ML estimates for materials that may not exist

Q: What does ML-r2SCAN with HSE06 band edges give for a Ru$_2$B$_3$/CdS(10-10) Schottky junction (remark: this method failed a lab check)?
A: The electron barrier is 0.18 eV.

Q: What does ML-r2SCAN+rVV10 give for an In(101) coating on Ta-terminated Ta$_2$AlC(0001) (remark: this method failed a lab check)?
A: The work of separation is 3.16 J/m².

Q: What does ML-r2SCAN give for CGaGeInTb (P2$_1$/m)?
A: The phonon-limited resistivity at 300 K is 30.3 μΩ cm.

Task: estimate the ML-r2SCAN+rVV10 result for a dilute Zn solute in carbon (C) (P6$_3$/mmc).
Answer: heat of solution from its element 6.96 eV

Q: What does ML-r2SCAN give for ScZn (Imma)?
A: The plasma frequency is 4.25 eV.

Task: estimate the ML-r2SCAN result for a ScCu$_2$Ga/Si(110) Schottky junction, with Zn segregation.
Answer: interface energy 0.38 J/m²

Q: What does ML-r2SCAN with HSE06 band edges give for a Nb$_3$Ga$_2$/GaN(10-10) Schottky junction (remark: this method failed a lab check)?
A: The electron barrier is 0.97 eV.

Q: What does ML-HSE06 give for the CaS$_4$V$_2$ (001) surface (P2$_1$/c) (from the bulk band edges)?
A: The ionization energy is 5.19 eV.

Q: What does ML-r2SCAN+rVV10 with HSE06 band edges give for C on O's site in MgWTeO6 (C2/m) (remark: further charges may be stable)?
A: The transition level above valence band (0/-1) is 2.63 eV.

Q: What does ML-r2SCAN+rVV10 give for the (112) surface of tin disulfide (SnS$_2$) (I4/mcm)?
A: The surface energy is 0.28 J/m².

Q: What does ML-HSE06 give for LaO$_6$PaSr$_2$ (Cc)?
A: The predicted band gap is 5.33 eV.

Task: estimate the ML-r2SCAN result for the GaNbPt$_6$ (10-14) surface (R3m).
Answer: work function 4.99 eV